Values estimated by a neural network for known or invented materials (not calculations)

ML-r²SCAN run on MnPt6In (space group P4/mmm) finished: elastic constant (C44) = 89 GPa
ML-r²SCAN+rVV10 run on Au2SiTe3 (space group Imm2, No. 44) finished: elastic constant (C44) = 23 GPa
ML-r²SCAN run on Ni4AlSe4 (space group I-42m, No. 121) finished: elastic constant (C44) = 33 GPa
ML-r²SCAN run on NbCr2GeB5 (space group Pmm2) finished: elastic constant (C44) = 158 GPa
ML-r²SCAN run on CoGaAl (space group Pnma, No. 62) finished: elastic constant (C44) = 74 GPa
ML-r²SCAN run on Mg3AuAs (space group Pm-3m, No. 221) finished: elastic constant (C44) = 21 GPa
ML-r²SCAN+rVV10 and r²SCAN run on Cd5Te4Se (space group R3m) finished: elastic constant (C44) = 12 GPa
ML-r²SCAN run on YScCSe (space group R3) finished: elastic constant (C44) = 73 GPa